# Approximate values from a learned model for materials that may not exist

[ML-HSE06 with spin–orbit coupling] Hg0.625Mg0.375Se/In0.3125Al0.25Ga0.4375As on In0.375Al0.625As(001): predicted band gap of Hg0.625Mg0.375Se = 0.9 eV